Formula  Functional  Unrelaxed work of separation W_sep [J m-2]
monolayer arsenene/Au(110)  ML-r2SCAN+rVV10  1.00
monolayer MoSSe (S side down)/Rh(110)  ML-r2SCAN+rVV10  1.83
monolayer α-In2Se3 (tetrahedral In down)/TiN(100)  ML-r2SCAN+rVV10  0.57
monolayer MoSi2N4/Ta(110)  ML-r2SCAN+rVV10  0.35
monolayer MoSi2N4/Td-MoTe2  ML-r2SCAN+rVV10  0.27
monolayer WSSe (Se side down)/HfTe2  ML-r2SCAN+rVV10  0.27
monolayer antimonene/W(110)  ML-r2SCAN+rVV10  1.86
monolayer MoSe2/Ag(111)  ML-r2SCAN+rVV10  0.71
monolayer SnS2/Pd(100)  ML-r2SCAN+rVV10  2.22
monolayer α-In2Se3 (octahedral In down) on As(01-12)  ML-r2SCAN+rVV10  0.35
monolayer antimonene/Ru(10-10)  ML-r2SCAN+rVV10  3.65
monolayer h-BN on In(001)  ML-r2SCAN+rVV10  0.28
monolayer HfSe2/In(001)  ML-r2SCAN+rVV10  0.43
monolayer TiS3 on Al(110)  ML-r2SCAN+rVV10  2.09
monolayer phosphorene/graphite  ML-r2SCAN+rVV10  0.34
monolayer h-BN/IrTe2  ML-r2SCAN+rVV10  0.25